Panel (b): CsUCuTe₃, room-temperature ML-estimated atomic volume 33.3 Å³.